Compound & Theory & Remark & n-type barrier height [eV] \\
\hline
Re$_2$P on Ge(110) & ML-r2SCAN with HSE06 band edges & this method failed a lab check & 0.52 \\
Pt3In on CdSe(10-10) & ML-r2SCAN with HSE06 band edges & this method failed a lab check & 0.08 \\
Pd$_2$Ga on AlGaN$_2$(10$\bar{1}$0) & ML-r2SCAN with HSE06 band edges & this method failed a lab check & 2.20 \\
PdGa$_5$ on AlGaN$_2$(0001) & ML-r2SCAN with HSE06 band edges & this method failed a lab check & 1.73 \\
TaSi$_2$ on 4H-SiC(0001) & ML-r2SCAN with HSE06 band edges & this method failed a lab check & 1.53 \\
Gd$_3$Si$_5$ on BeTe(001) & ML-r2SCAN with HSE06 band edges & this method failed a lab check; 4f levels left out & 1.64 \\
TiNi on ZnTe(110) & ML-r2SCAN with HSE06 band edges & this method failed a lab check & 0.82 \\
Hf5Si3 on Si(110), with segregated Pt & ML-r2SCAN with HSE06 band edges & this method failed a lab check & 0.55 \\
Cr$_3$Si on β-Ga$_2$O$_3$(001) & ML-r2SCAN with HSE06 band edges & this method failed a lab check & 0.51 \\
RuO$_2$ on BeTe(001) & ML-r2SCAN with HSE06 band edges & this method failed a lab check & 2.41 \\
Tm on β-Ga$_2$O$_3$(001) & ML-r2SCAN with HSE06 band edges & this method failed a lab check; 4f levels left out & -0.05 \\
SrVO$_3$ on Si(110), with Hf segregation & ML-r2SCAN with HSE06 band edges & this method failed a lab check & 0.33 \\